Estimated by a model fitted to DFT

| Compound | Functional | Remark | Separation work [J m-2] |
|---|---|---|---|
| Pm-3m FeCo(110) on Fm-3m Li3Sb(111) | estimated r2SCAN+rVV10 | this method failed a lab check: work of separation | 1.26 |
| Pm-3m ZrRh3(110) on P-3m1 Ge2As2Te5(0001) | estimated r2SCAN+rVV10 | this method failed a lab check: work of separation | 2.4 |
| Fm-3m Al(110) on Pm-3m PrCd(111) | estimated r2SCAN+rVV10 | - | 2.08 |
| Fm-3m Pd(110) on P63/mmc ScTe(10-11) | estimated r2SCAN+rVV10 | - | 3.77 |
| I4_1md NbP(101) on Fm-3m YSe(100) | estimated r2SCAN+rVV10 | - | 2.43 |
| P6_3/mmc LaSeF(0001) on Pmn2_1 Cu3AsS4(010) | estimated r2SCAN+rVV10 | - | 0.44 |
| Pm-3m HoTl(111) on Pbcn W2C(010) | estimated r2SCAN+rVV10 | - | 3.74 |
| P6_3/mcm Hf5Si3(0001) on P6_3/mmc BaAgP(0001) | estimated r2SCAN+rVV10 | this method failed a lab check: work of separation | 2.18 |
| I4/mmm Gd2BiO2(101) on Cmcm Pd3S(001) | estimated r2SCAN+rVV10 | - | 1.94 |
| Im-3m Na(110) on Pm-3m LaSn3(100) | estimated r2SCAN+rVV10 | - | 1.11 |
| I4_1/a CaWO4(101) on C2/c BiVO4(11-1) | estimated r2SCAN+rVV10 | - | 1.49 |
| C2/c Pd5B2(201) on P4_2/mnm MoO2(100) | estimated r2SCAN+rVV10 | - | 1.39 |
| Pnnm PtGe2(110) on P-3m1 Li2CeP2(10-11) | estimated r2SCAN+rVV10 | this method failed a lab check: work of separation | 1.01 |
| Pnma CoB(110) on Pm-3m NbO(100) | estimated r2SCAN+rVV10 | - | 4.59 |
| P6_3/mmc Ti2AlC(0001) on Pm-3m LaSn3(111) | estimated r2SCAN+rVV10 | - | 3.05 |
| Fm-3m Co(110) on Fd-3m LuIr2(110) | estimated r2SCAN+rVV10 | - | 3.96 |
| P-3m1 ZrTe2(0001) on C2/m In2Ge2O7(111) | estimated r2SCAN+rVV10 | this method failed a lab check: work of separation | 0.35 |
| Fm-3m Cu(111) on Pm-3m ScPd3(100) | estimated r2SCAN+rVV10 | - | 3.4 |
| P6_3/mmc Tc(0001) on I4_1md NbAs(001) | estimated r2SCAN+rVV10 | - | 4.78 |
| R-3m B6P(10-11) on Fm-3m Cs2GeF6(110) | estimated r2SCAN+rVV10 | - | 0.97 |
| R-3m RbSmS2(0001) on Fm-3m Na2S(111) | estimated r2SCAN+rVV10 | - | 0.48 |
| Fm-3m Cs2TeCl6(110) on R-3c PrAlO3(11-20) | estimated r2SCAN+rVV10 | - | 0.77 |
| P4/mmm TiAlN2(001) [rock salt (100)] on R-3m PtCoO2(0001) | estimated r2SCAN+rVV10 | - | 4.96 |
| Ibam SiSe2(010) on F-43m InAs(100) | estimated r2SCAN+rVV10 | - | 0.38 |